Estimates, from a fitted model

For each compound: ML-estimated average atomic volume [Å³/atom]; ML-estimated shear modulus [GPa]; ML-estimated Debye temperature Θ_D [K]; ML-estimated formation enthalpy [eV/at.]
Fe0.45Sn0.55PbO3 | 13.15 55 320 -1.5
YSmAsF | 21.0 40.3 290 -2.5
Sr3Na2C8N8O8 | 12.11 21.5 360 -1.2
Ba3Ge2Sb2 | 35.2 19.2 180 -0.9
Dy2Au5F21 (P41212) | 15.23 11.9 170 -2.0
C5H7BrI2Pd | 15.41 4.93 160 -0.04
Sn3Co3Au7 | 16.48 31.9 170 -0.02
Al7EuIO15 | 10.67 86 620 -3.1
Sb4PtS4O12 | 16.43 16.2 230 -1.2
Cl4O5 | 18.78 5.9 180 -0.07
CuGa2C2 | 13.56 53 410 0.26
WLi3O3F3 | 10.34 36.0 400 -2.7
MnBi2Cs4Br12 | 36.6 8.3 130 -1.4
Nb2Cu3S11 | 20.6 20.1 270 -0.61
B17SeF12 | 11.63 13.8 360 -1.5
SBr2O8 | 15.30 10.4 230 -0.26
RhSeO4F | 12.81 33.3 330 -1.0
VLiRb2Te4 | 36.3 5.5 120 -0.8
Na2Cd2C3S9 | 21.7 9.7 210 -0.45
VH8ON2F5 | 8.51 12.2 360 -1.4
Ni3ZrC3O9Cl2 | 12.87 38.3 420 -1.7
CrYHS5 | 18.35 27.0 320 -1.1
CuLa2SbSe5 | 24.6 28.6 230 -1.4
Na8GeO6 | 14.01 26.5 440 -1.8